Estimates for ideal, clean interfaces

ML-r2SCAN+rVV10 gives cubic Mg3NF3 (100) covered by perovskite SrBiO3 (010) an interfacial work of separation of 1 J/m2.
ML-r2SCAN+rVV10 gives a Fe (110)/ZrN (001) stack (remark: this method has passed no lab check, and failed one on pairs that react) an interfacial work of separation of 2.9 J/m2.
ML-r2SCAN+rVV10 gives PbFCl-type BaHBr (001) covered by hexagonal Tc (0001) (remark: this method failed a lab check: work of separation) an interfacial work of separation of 0.6 J/m2.
ML-r2SCAN+rVV10 predicts that F-43m InAs(100) on Fd-3m ZnFe2O4(100) has an interfacial work of separation of 2.1 J/m2.
ML-r2SCAN+rVV10 predicts that cubic Si (100) covered by half-Heusler ZrCoBi (100) has an interfacial work of separation of 2.4 J/m2.
ML-r2SCAN+rVV10 predicts that Pnma Ir3Si4(100) on P63mc GaN(11-20) (remark: this method failed a lab check: work of separation) has an interfacial work of separation of 2.8 J/m2.
ML-r2SCAN+rVV10 predicts that cubic Li2Te (111) covered by tetragonal CuGaSe2 (110) has an interfacial work of separation of 0.3 J/m2.
ML-r2SCAN+rVV10 gives cubic HfC (100) covered by fluorite-type PrH2 (111) an interfacial work of separation of 1.7 J/m2.
ML-r2SCAN+rVV10 gives CsCl-type TbZn (110) covered by CsCl-type HoHg (110) an interfacial work of separation of 2.4 J/m2.
ML-r2SCAN+rVV10 gives spinel ZnAl2S4 (100) covered by rhombohedral BaGeF6 (10-10) an interfacial work of separation of 0.4 J/m2.
ML-r2SCAN+rVV10 gives rhombohedral TlBiTe2 (0001) covered by orthorhombic ZrTe5 (010) (remark: this method failed a lab check: work of separation) an interfacial work of separation of 0.3 J/m2.
ML-r2SCAN+rVV10 predicts that Pbcn V2C(110) on Pna21 LiB3O5(100) (remark: this method failed a lab check: work of separation) has an interfacial work of separation of 1.7 J/m2.
ML-r2SCAN+rVV10 gives I4/mmm SrGa4(112) on F-43m YNiBi(100) (remark: this method failed a lab check: work of separation) an interfacial work of separation of 1.8 J/m2.
ML-r2SCAN+rVV10 gives P42/mnm GeO2(101) on Fddd InOF(100) an interfacial work of separation of 1.6 J/m2.
ML-r2SCAN+rVV10 predicts that orthorhombic BaCO3 (001) covered by trigonal TiSe2 (0001) (remark: this method failed a lab check: work of separation) has an interfacial work of separation of 0.3 J/m2.
ML-r2SCAN+rVV10 gives trigonal BaMg2Sb2 (0001) covered by PbFCl-type NdOCl (001) an interfacial work of separation of 0.4 J/m2.
ML-r2SCAN+rVV10 predicts that orthorhombic V2B3 (010) covered by cubic YMg (110) has an interfacial work of separation of 3.2 J/m2.
ML-r2SCAN+rVV10 predicts that β-PbF2 (110) covered by cubic Nb3Al2C (110) (remark: this method failed a lab check: work of separation) has an interfacial work of separation of 1.5 J/m2.
ML-r2SCAN+rVV10 predicts that tetragonal SnO2 (110) covered by cubic HfRu (100) (remark: this method failed a lab check: work of separation) has an interfacial work of separation of 4.6 J/m2.
ML-r2SCAN+rVV10 predicts that cubic CaO (100) covered by hexagonal Co (10-10) (remark: this method failed a lab check: work of separation) has an interfacial work of separation of 1.1 J/m2.
ML-r2SCAN+rVV10 gives Pnnm RuSb2(110) on Fm-3m Cs2GeF6(110) an interfacial work of separation of 0.4 J/m2.
ML-r2SCAN+rVV10 predicts that Fm-3m RbCl(100) on Fm-3m LiH(100) has an interfacial work of separation of 0.2 J/m2.
ML-r2SCAN+rVV10 gives orthorhombic Bi2SiO5 (100) covered by monoclinic Ni3Sn4 (100) (remark: this method failed a lab check: work of separation) an interfacial work of separation of 1.4 J/m2.
ML-r2SCAN+rVV10 predicts that cubic KZnF3 (110) covered by tetragonal BaTiO3 (100) has an interfacial work of separation of 1 J/m2.